Estimates, from a fitted model

ML-estimated formation enthalpy [eV/atom]
Ba2IN, -1.3
HfRh2Si, -1.1
Eu0.98Ba0.02O, -3.2
CGe, 0.12
GeLi2Te3, -0.60
Cl6PbZn, -1.0
Ba3Cr2F12, -3.7
H3Li3N2, -0.54
La3O12Y5, -3.9
CaS4W, -1.1
Ba6S8Ta2Te3, -1.9
Sb2.93As1.07, -0.03
Zn8Si41, 0.00
Ga2H8Mg, 0.00
Ni3Sc, -0.43
Hg17Y2, -0.21
As4S7, -0.16
rhombohedral F12K2OPd3 (#166), -1.8
F4Ir, -1.5
CuF6Li2Sr, -3.1
Ni0.94Nb0.06O, -1.4
CCa2, -0.19
Fm-3m Cu2PtSn, -0.24
AsO, -1.0
FeH3, 0.08
Pd2Si3, -0.39
GaH3, 0.17
Y10Ir1.15Cd2.85, -0.37
Zn0.9Al0.1Pd, -0.63
Rh5Cu2, 0.03
Ce3Fe3Tb2, -0.08
AsCK, 0.07